Rough figures, taken from calculations and perturbed at random

approximate HSE06 gives N at a site normally held by O directly beside the Al-on-Sc substitution in cubic Sc2O3 an energy of the 0/-1 transition above the valence band top of 2.78 eV.

approximate HSE06 gives the first-neighbour pair formed by the Ta-on-Hf substitution and one N atom in an interstitial position in monoclinic HfO2 in P21/c (remark: Ta_Hf–N_i(-2) can rearrange into a lower defect; Ta_Hf–N_i can rearrange into a lower defect) a 0/-2 level, VBM-referenced of 3.44 eV.

approximate HSE06 predicts that Li at a Ga site in β-Ga2O3 has a 0/-1 charge-state transition energy above the VBM of 1.44 eV.

approximate HSE06 gives the nearest-neighbour configuration of a vacancy on the Si sublattice and the O interstitial in 4H-SiC (remark: v_Si–O_i(-2) can rearrange into a lower defect; v_Si–O_i can rearrange into a lower defect) a transition level above valence band (-1/-2) of 2.77 eV.